* Ir3Co4Cd in P4/mmm, tetragonal, (101) facet: ML-r2SCAN meta-GGA work function 4.5 eV
* La5NiZn2 in Pbam, orthorhombic, (010) facet: ML-r2SCAN meta-GGA work function 2.8 eV